{"compound": "GaAs0.75Sb0.25/In0.25Al0.75As0.5625Sb0.4375 on InP(001)", "method": "ML-HSE06+SOC", "remark": "this method failed a lab check", "valence band offset of the first layer with respect to the second layer [eV]": 0.22}
{"compound": "Cd0.5Mg0.5S0.625Se0.375/GaAs on In0.6875Al0.3125As(001)", "method": "ML-HSE06+SOC", "remark": "this method failed a lab check", "valence band offset of the first layer with respect to the second layer [eV]": -1.69}
{"compound": "In0.25Al0.75N/Al0.875Ga0.125N on GaN(10−10)", "method": "ML-HSE06+SOC", "remark": "this method failed a lab check", "valence band offset of the first layer with respect to the second layer [eV]": 0.27}
{"compound": "ZnTe0.3125Se0.6875/In0.5625Al0.4375As0.9375P0.0625 interface, pseudomorphic on Al0.75Ga0.25As(001)", "method": "ML-HSE06+SOC", "remark": "this method failed a lab check", "valence band offset of the first layer with respect to the second layer [eV]": -0.27}
{"compound": "Ga0.5625In0.4375As/Al0.5In0.5As interface, pseudomorphic on InP(110)", "method": "ML-HSE06+SOC", "remark": "this method failed a lab check", "valence band offset of the first layer with respect to the second layer [eV]": 0.28}
{"compound": "CdTe/CdSe0.5625Te0.4375 on CdSe0.6875Te0.3125(001)", "method": "ML-HSE06+SOC", "remark": "this method failed a lab check", "valence band offset of the first layer with respect to the second layer [eV]": 0.43}
{"compound": "In0.9375Ga0.0625P0.4375Sb0.5625/Al0.5In0.5P interface, pseudomorphic on InAs(001)", "method": "ML-HSE06+SOC", "remark": "this method failed a lab check", "valence band offset of the first layer with respect to the second layer [eV]": 0.73}
{"compound": "Zn0.8125Mg0.1875O/Ga0.375Al0.625N interface, pseudomorphic on GaN(0001)", "method": "ML-HSE06+SOC", "remark": "this method failed a lab check", "valence band offset of the first layer with respect to the second layer [eV]": 0.33}
{"compound": "InP0.8125As0.1875/In0.5Al0.0625Ga0.4375As interface, pseudomorphic on InP(001)", "method": "ML-HSE06+SOC", "remark": "this method failed a lab check", "valence band offset of the first layer with respect to the second layer [eV]": -0.29}
{"compound": "ZnSe0.125S0.875/Al0.9375In0.0625As interface, pseudomorphic on AlAs0.1875Sb0.8125(001)", "method": "ML-HSE06+SOC", "remark": "this method failed a lab check", "valence band offset of the first layer with respect to the second layer [eV]": -0.64}
{"compound": "In0.75Ga0.25P/In0.5Ga0.5As on InP(001)", "method": "ML-HSE06+SOC", "remark": "this method failed a lab check", "valence band offset of the first layer with respect to the second layer [eV]": -0.35}
{"compound": "GaP0.25As0.75/AlP0.4375As0.5625 interface, pseudomorphic on AlP(001)", "method": "ML-HSE06+SOC", "remark": "this method failed a lab check", "valence band offset of the first layer with respect to the second layer [eV]": 0.73}